Estimates, from a fitted model

# ML-estimated melting point [kelvins]; ML-estimated linear thermal expansivity [ppm/°C]; ML-estimated volume per atom V₀ [Å³]; ML-estimated formation enthalpy [eV/atom]
CeHg3: 1070, 22, 24.3, -0.44
Cl5N: 221, 36, 24.5, 0.12
CsInLiSe5Ta: 1108, 19, 29.8, -1.04
Hf2Ru: 2233, 7.6, 18.89, -0.54
V26Pd8In9: 1517, 11, 15.30, -0.16
TmH3 (R-3): 1367, 13, 9.14, -0.62
copper(II) iodide (CuI2): 649, 23, 32.1, -0.23
Cd0.7Ba0.3F2: 1307, 18, 14.94, -2.95
O2Sb9: 722, 15, 26.1, -0.38
H4MoIC6: 706, 25, 13.74, 0.11
F22HP3Sr4: 701, 23, 13.12, -3.36
Br6EuK3: 905, 29, 36.6, -2.03
CuS0.97Se0.03: 1061, 14, 16.75, -0.27
Sn0.28Te0.3Pb0.7Se0.72: 1166, 20, 29.8, -0.44
NbSi2Br8Cl5: 382, 31, 31.6, -1.09
Eu(IO3)2: 978, 18, 15.51, -1.32
AlIn4Sb5: 876, 5.5, 32.9, -0.18
europium(III) iodide (EuI3): 841, 25, 39.8, -1.50
Au6InSi6: 939, 12, 18.18, -0.06
PtSe6Br2: 672, 24, 26.7, -0.20
Ta0.1Hf0.9: 2186, 7.1, 21.9, -0.05
N8Ta2Y: 1499, 7.7, 11.87, -0.62
GaS0.58Se0.42: 1204, 10, 22.7, -0.99
SrI1.4Br0.6: 934, 31, 37.6, -2.13